Calculated results with some random noise added

approximate hybrid DFT (HSE06) run on monoclinic HfO2 (P21/c), Ti on Hf's site next to interstitial N (remark: Ti_Hf–N_i can rearrange into a lower defect; N_i can rearrange into a lower defect) finished: binding energy (positive if they attract) (Ti_Hf(0) + N_i(+1) → Ti_Hf–N_i(+1)) = 0.52 eV
approximate DFT (r2SCAN) run on GaSb (No. 216), diffusion of interstitial Mn, zinc-blende, q=+2, unpaired electrons: 5 finished: migration barrier (in all three dimensions) = 0.39 eV
approximate hybrid DFT (HSE06) run on alpha-Al2O3, (Ti_{Al}–Zn_{Al}) defect complex finished: transition level above valence band (+1/0) = 0.73 eV
approximate hybrid DFT (HSE06) run on zinc-blende GaAs, (Ga_{As}–Sn_{Ga}) defect complex (remark: Ga_As–Sn_Ga(-1) can rearrange into a lower defect) finished: binding energy (positive if they attract) (Fermi level at mid-gap) = 1.16 eV